Machine-learning estimates, not calculations

* ferroelectric orthorhombic HfO2, Na replacing Hf neighboring F in an interstitial position: ML-predicted HSE (remark: shallow levels aren't counted) (2-/-) double acceptor level below the conduction band 4.7 eV